Machine-learning estimates, not calculations

formula & symmetry & system & theory & binding energy (Fermi level at mid-gap) [eV] \\
\hline
HfO2 & Pca21 & oxygen interstitial beside lutetium in place of one hafnium atom & estimated HSE06 & 0.07 \\